| Compound | Functional | Remark | φ$_{Bn}$ [eV] |
|---|---|---|---|
| Ag(100)/1L-ZrS$_2$ | ML-r2SCAN+rVV10 with HSE06 band edges | this method failed a lab check | 0.31 |
| RuO$_2$(110)/1L-GaTe | ML-r2SCAN+rVV10 with HSE06 band edges | this method failed a lab check | 1.40 |
| Hf(10$\bar{1}$0)/1L-MoSe$_2$ | ML-r2SCAN+rVV10 with HSE06 band edges | this method failed a lab check | 0.87 |
| Ir(111)/1L-PbI$_2$ | ML-r2SCAN+rVV10 with HSE06 band edges | this method failed a lab check | 0.38 |
| Cd(10$\bar{1}$0)/1L-MoSe$_2$ | ML-r2SCAN+rVV10 with HSE06 band edges | this method failed a lab check | 0.55 |
| As(0001)/1L-PtTe$_2$ | ML-r2SCAN+rVV10 with HSE06 band edges | this method failed a lab check | 0.44 |
| ZrSiTe/1L-Bi$_2$Se$_3$ | ML-r2SCAN+rVV10 with HSE06 band edges | this method failed a lab check | -0.40 |
| TaC(100)/1L-arsenene | ML-r2SCAN+rVV10 with HSE06 band edges | this method failed a lab check | 0.29 |
| ZrSiS/1L-MoTe$_2$ | ML-r2SCAN+rVV10 with HSE06 band edges | this method failed a lab check | 1.06 |
| Sb(0001)/1L-Bi$_2$Se$_3$ | ML-r2SCAN+rVV10 with HSE06 band edges | this method failed a lab check | -0.72 |
| monolayer SnS2 on Ni(111) | ML-r2SCAN+rVV10 with HSE06 band edges | this method failed a lab check | 0.33 |
| monolayer SnSe2 on RuAl(110) | ML-r2SCAN+rVV10 with HSE06 band edges | this method failed a lab check | 0.35 |
| Al(110)/1L-MoSSe (S side down) | ML-r2SCAN+rVV10 with HSE06 band edges | this method failed a lab check | 0.27 |
| V(110)/1L-ZrS$_3$ | ML-r2SCAN+rVV10 with HSE06 band edges | this method failed a lab check | 0.01 |
| Rh(100)/1L-GaS | ML-r2SCAN+rVV10 with HSE06 band edges | this method failed a lab check | 1.05 |
| Ta(110)/1L-MoSi$_2$N$_4$ | ML-r2SCAN+rVV10 with HSE06 band edges | this method failed a lab check | 0.61 |
| Tl(10$\bar{1}$0)/1L-HfS$_2$ | ML-r2SCAN+rVV10 with HSE06 band edges | this method failed a lab check | 0.24 |
| ZrC(100)/1L-MoSi$_2$N$_4$ | ML-r2SCAN+rVV10 with HSE06 band edges | this method failed a lab check | 0.18 |
| Pt$_3$Sn(111)/1L-SnSe$_2$ | ML-r2SCAN+rVV10 with HSE06 band edges | this method failed a lab check | 0.01 |
| ZrSiS/1L-h-BN | ML-r2SCAN+rVV10 with HSE06 band edges | this method failed a lab check | 3.70 |
| PdBi$_2$/1L-ZrNCl | ML-r2SCAN+rVV10 with HSE06 band edges | this method failed a lab check | 0.14 |
| NiSi$_2$(110)/1L-BiOI | ML-r2SCAN+rVV10 with HSE06 band edges | this method failed a lab check | -0.22 |
| monolayer SnSe on ZrTe2 | ML-r2SCAN+rVV10 with HSE06 band edges | this method failed a lab check | 1.46 |
| monolayer HfSe2 on Ti3C2Cl2 | ML-r2SCAN+rVV10 with HSE06 band edges | this method failed a lab check | 0.23 |